According to ML-r2SCAN, quasi-harmonic to first order, Nb3PdCu (I4mm) has a r²SCAN orientation-averaged coefficient of linear thermal expansion at 300 K of 8 ×10⁻⁶ K⁻¹.